Formula; Space group; Case; Theory; Remark; Result
CaPr2Co2H12Te; P21/m; (001) surface; ML-r2SCAN meta-GGA; 4f levels left out; ionization energy 4.62 eV
HfZr2Ru3; P4/mmm; -; ML-r2SCAN meta-GGA; -; plasma frequency 4.37 eV
CaAl2F8; C2/c; (100) surface, from the bulk band edges; ML-r2SCAN meta-GGA; -; ionization energy 10.05 eV
monoclinic Cu2MnO8Sn2; C2; -; ML-r²SCAN+U, with HSE06's ε∞; -; static dielectric constant 12.3
hexagonal FeSc6Zr2; P-62m; -; ML-r2SCAN meta-GGA; -; bulk modulus 67 GPa
Cs2GeAs2; Ibam; -; ML-r²SCAN and HSE06; -; electronic permittivity 5.53
NiPt7Cu4; P-3m1; -; ML-r2SCAN meta-GGA; -; formation energy -0.12 eV/atom
LaPd3 on AlGaN2(0001); -; -; ML-r²SCAN with HSE06 band edges; this method failed a lab check; electron barrier 1.54 eV
Dy on CdS(10-10); -; -; ML-r2SCAN meta-GGA; -; interface energy -4.21 J/m²
Y2Ta3B3F30; Cmcm; -; ML-G0W0 with spin-orbit coupling; -; estimated band gap 10.47 eV
orthorhombic CuO2Pt; Pmmm; -; ML-r2SCAN meta-GGA; -; phonon-limited resistivity at 300 K 11.5 μΩ cm
CuSi2O5; Pmma; -; ML-r2SCAN meta-GGA; -; bulk modulus 44.7 GPa
orthorhombic B6Re2S15SeSn3; C2221; -; ML-r2SCAN meta-GGA; -; mean electron effective mass 1.16 m_e
glassy Te89As6In5; -; -; ML-r²SCAN+rVV10; a learned potential made the glass; Young's modulus 19.6 GPa
hexagonal lithium holmium fluoride; P63/m; -; ML-r2SCAN meta-GGA; -; shear modulus 39.2 GPa
orthorhombic PtTiZn2; Pmm2; -; ML-r2SCAN meta-GGA; without LO-TO splitting; highest zone-center phonon frequency 256 cm-1